These calculated values have been blurred a little, so none is exact

Crystal, Symmetry, Case, Method, Remark, Result
w-AlN, -, magnesium atom occupying an aluminum lattice site paired with a gallium atom occupying an aluminum lattice site, approximate HSE06 hybrid DFT, -, "binding energy E_b (neutral pair from neutral constituents, positive means attraction) -0.25 eV"
monoclinic Hf1 O2, "P2_1/c, no. 14", "titanium diffusing interstitially, monoclinic, 4+ charge state", approximate HSE06 hybrid DFT, -, migration barrier height along [1 0 1] 1.51 eV
β-Ga2O3, -, nitrogen atom occupying an oxygen lattice site paired with a carbon atom occupying an oxygen lattice site, approximate HSE06 hybrid DFT, C_O–N_O(+4) may not be converged; the host may rearrange around C_O–N_O(+4), (4+/3+) level relative to the valence band maximum 0.53 eV
c-Si, -, interstitial cobalt paired with an indium substitutional, approximate HSE06 hybrid DFT, -, "binding energy E_b (Fermi energy at mid-gap, positive means attraction) 0.42 eV"
monoclinic ZrO2, P21/c, Hf on Zr's site next to a vacancy of O, approximate HSE06 hybrid DFT, -, "binding energy E_b (Hf_Zr^{0} + V_O^{0} → (Hf_Zr-V_O)^{0}, positive means attraction) 0.22 eV"
monoclinic ordered Hf0.5Zr0.5O2, "Pc, no. 7", "strontium atom occupying a hafnium lattice site, an ordered alloy", approximate HSE06 hybrid DFT, -, (0/2−) level relative to the valence band maximum 1.04 eV
monoclinic Al2 O3, "C2/m, no. 12", "platinum diffusing interstitially, θ-phase, neutral charge state", approximate r2SCAN meta-GGA, -, migration barrier height along [0 1 0] 1.69 eV
hexagonal O1 Zn1, "P6_3mc, no. 186", "tantalum diffusing interstitially, wurtzite, 5+ charge state", approximate HSE06 hybrid DFT, "In r2SCAN a form with the displaced host atom further from the guest, or the host further rearranged, lies up to 0.8 eV below the lowest compact form", (0 0 1) in-plane migration barrier 1.65 eV
4H-SiC, "P6_3mc, no. 186", phosphorus atom occupying a silicon lattice site paired with a magnesium atom occupying a silicon lattice site, approximate HSE06 hybrid DFT, -, "binding energy E_b (Mg_Si^{2-} + P_Si^{+} → (Mg_Si-P_Si)^{-}, positive means attraction) 0.65 eV"
MgO, Fm-3m, Al on Mg's site next to Sc on Mg's site, approximate HSE06 hybrid DFT, -, "binding energy E_b (neutral pair from neutral constituents, positive means attraction) -0.02 eV"
cubic InP, "F-43m, no. 216", zinc atom occupying an indium lattice site paired with a cadmium atom occupying an indium lattice site, approximate HSE06 hybrid DFT, the host may rearrange around Cd_In–Zn_In(0); Cd_In–Zn_In(-1) may not be converged, acceptor ionization energy (0/−) 0.06 eV
zinc-blende SiGe, F-43m, "P on Si's site next to Sb on Si's site, an ordered alloy", approximate HSE06 hybrid DFT, P_Si(+1) can rearrange into a lower defect, "binding energy E_b (Fermi energy at the conduction band edge, positive means attraction) -0.04 eV"
wurtzite GaN, "P6_3mc, no. 186", fluorine atom occupying a nitrogen lattice site paired with a carbon atom occupying a nitrogen lattice site, approximate HSE06 hybrid DFT, -, "binding energy E_b (C_N^{-} + F_N^{2+} → (C_N-F_N)^{+}, positive means attraction) 1.2 eV"
cubic B1 N1, "F-43m, no. 216", oxygen atom occupying a nitrogen lattice site paired with a carbon atom occupying a nitrogen lattice site, approximate HSE06 hybrid DFT, -, "binding energy E_b (Fermi energy at the conduction band edge, positive means attraction) 0.02 eV"
cubic Nb, "Im-3m, no. 229", "boron diffusing interstitially, bcc", approximate r2SCAN meta-GGA, -, 3D migration barrier 0.56 eV
α-quartz SiO2, P3221, As on Si's site next to interstitial H, approximate HSE06 hybrid DFT, -, (0/2−) level relative to the valence band maximum 7.34 eV